These calculated values have been blurred a little, so none is exact

Compound & Symmetry & System & Method & Remark & Result \\
\hline
diamond (carbon) & - & Si–B complex (Si$_\text{C}$–B$_\text{C}$) & approximate HSE06 & - & pair binding energy (energy cost of separating the pair) for (B$_\text{C}$-Si$_\text{C}$)[1−] from B$_\text{C}$[1−] + Si$_\text{C}$[0] -1.48 eV \\
CuAu-I ordered In$_{0.5}$Ga$_{0.5}$As & P$\bar{4}$m2, No. 115 & vacancy–Sn complex (V$_\text{As}$–Sn$_\text{In}$), ordered alloy structure & approximate HSE06 & - & pair binding energy (energy cost of separating the pair) for (Sn$_\text{In}$-V$_\text{As}$)[0] from Sn$_\text{In}$[1+] + V$_\text{As}$[1+] + 2 e⁻ -0.17 eV \\
rutile tin dioxide & P4$_2$/mnm, No. 136 & H–Ga complex (H$_\text{i}$–Ga$_\text{Sn}$) & approximate HSE06 & - & pair binding energy (energy cost of separating the pair) for (Ga$_\text{Sn}$-H$_\text{i}$)[0] from Ga$_\text{Sn}$[1−] + H$_\text{i}$[1+] 0.16 eV \\
o-hafnium oxide & Pca2$_1$, No. 29 & Ta–Al complex (Ta$_\text{Hf}$–Al$_\text{Hf}$) & approximate HSE06 & - & pair binding energy (energy cost of separating the pair) for neutral defects 4.56 eV \\
low quartz (silica) & - & F–Mg complex (F$_\text{i}$–Mg$_\text{Si}$) & approximate HSE06 & Mg_Si–F_i(-3) may not be converged; Mg_Si–F_i can rearrange into a lower defect; F_i can rearrange into a lower defect & pair binding energy (energy cost of separating the pair) for (Mg$_\text{Si}$-F$_\text{i}$)[3−] from Mg$_\text{Si}$[2−] + F$_\text{i}$[1−] -1.22 eV \\
ZnO (zinc oxide) & - & Li–F complex (Li$_\text{Zn}$–F$_\text{O}$) & approximate HSE06 & Li_Zn probably holds its hole too weakly here & pair binding energy (energy cost of separating the pair) for E$_F$ at the CBM 1.13 eV \\
A-lanthanum oxide & - & Zr–Ge complex (Zr$_\text{La}$–Ge$_\text{La}$) & approximate HSE06 & Ge_La–Zr_La(0) has rearranged away from the named sites; the host may rearrange around Ge_La–Zr_La(0); a level of Zr_La(0) may be missing & pair binding energy (energy cost of separating the pair) for neutral defects 2.61 eV \\
AlN (aluminum nitride) & - & Li–Ca complex (Li$_\text{Al}$–Ca$_\text{Al}$) & approximate HSE06 & - & pair binding energy (energy cost of separating the pair) for neutral defects 1.65 eV \\
wurtzite BeO & P63mc & vacancy of Be next to a vacancy of O & approximate HSE06 & - & pair binding energy (energy cost of separating the pair) for (V$_\text{Be}$-V$_\text{O}$)[2−] from V$_\text{Be}$[2−] + V$_\text{O}$[0] 0.37 eV \\
bixbyite indium oxide & - & N–Mo complex (N$_\text{O}$–Mo$_\text{In}$) & approximate HSE06 & the host may rearrange around Mo_In–N_O(+4) & pair binding energy (energy cost of separating the pair) for (Mo$_\text{In}$-N$_\text{O}$)[4+] from Mo$_\text{In}$[3+] + N$_\text{O}$[1+] -0.23 eV \\
monoclinic ZrO2 & P21/c & Hf on Zr's site next to Si on Zr's site & approximate HSE06 & some electrons of Hf_Zr–Si_Zr(-2) may be the host's own; some electrons of Si_Zr(-2) may be the host's own & pair binding energy (energy cost of separating the pair) for (Hf$_\text{Zr}$-Si$_\text{Zr}$)[2−] from Hf$_\text{Zr}$[0] + Si$_\text{Zr}$[2−] -0.23 eV \\
InGaZnO$_4$ (IGZO) & P2/m, No. 10 & W–Ga complex (W$_\text{In}$–Ga$_\text{Zn}$), ordered alloy structure & approximate HSE06 & - & pair binding energy (energy cost of separating the pair) for E$_F$ at the CBM 0.17 eV \\